ML-r2SCAN with HSE06 band edges gives a N interstitial in InAl7N8 in No. 8 (remark: further charges may be stable) a trap level Et − Ev (0/-1) of 2.73 eV.
ML-DD-RSH-CAM predicts that Mg on the Bi site in BiScTe3 in No. 160 (remark: further charges may be stable) has a trap level Et − Ev (0/-1) of 0.00 eV.
ML-DFT-HSE06 predicts that a N monovacancy in Be7Al2MoN8 in No. 194 (remark: further charges may be stable) has a trap level Et − Ev (0/-1) of 2.23 eV.
ML-r2SCAN with HSE06 band edges gives P on the Cr site in RbGaCr2O8 in No. 12 (remark: further charges may be stable) a trap level Et − Ev (0/-1) of 1.64 eV.